| Formula | Space group | Case | Theory | Remark | Result |
|---|---|---|---|---|---|
| trigonal BaBe2N2 (10-10) | P-3m1, no. 164 | from the bulk band edges | ML-r2SCAN meta-GGA | - | ionization potential (IP) 1.83 eV |
| InP/AlAs0.875P0.125 heterojunction, (110) orientation, at the in-plane lattice constant of GaAs | - | - | ML-HSE06+SOC | this method failed a lab check | band offset CBM(AlAs0.875P0.125) − CBM(InP) 0.24 eV |
| monoclinic NaBi3S5 | C2/m, no. 12 | - | ML-r2SCAN meta-GGA | - | high-frequency dielectric constant ε_∞ 10.5 |
| tetragonal Fe2BiO2 | I4/mmm, no. 139 | - | ML-r2SCAN meta-GGA | - | shear modulus 32.4 GPa |
| trigonal GdBe5Zr4 (10-13) | P-3m1, no. 164 | - | ML-r2SCAN meta-GGA | - | E_surf 1.80 J m-2 |
| amorphous Si0.8Ge0.2O2/4H-SiC interface | - | - | ML-r2SCAN with hybrid band edges | a learned potential made the glass; this method failed a lab check | conduction band offset (CBO, Si0.8Ge0.2O2 relative to 4H-SiC) 2.21 eV |
| rhombohedral RaSnO3 | R-3m, no. 166 | - | ML-r2SCAN meta-GGA | - | effective mass (holes) 2.62 m₀ |
| β-AlIn0.25Ga0.75O3/β-Al1.5In0.5O3 heterojunction, (010) orientation, at the in-plane lattice constant of β-Ga2O3 | - | - | an ML model of a dielectric-dependent hybrid+SOC | this method failed a lab check | band offset CBM(β-Al1.5In0.5O3) − CBM(β-AlIn0.25Ga0.75O3) 0.19 eV |